Estimated by a model fitted to DFT

According to ML-predicted r2SCAN+rVV10, P6/mmm YCu5(10-10) grown on Cmcm ScGe2(010) has a separation work of 2.96 J m-2.